# Machine-learning estimates for materials that may not exist

formula; symmetry; case; theory; LTC along the c-axis [W m⁻¹ K⁻¹]
ordered AgGa0.5Al0.5S2; I-4; at T = 300 K; ML-r2SCAN+rVV10; 0.9
erbium pyrogermanate; C2/m; at T = 300 K; ML-r2SCAN meta-GGA; 5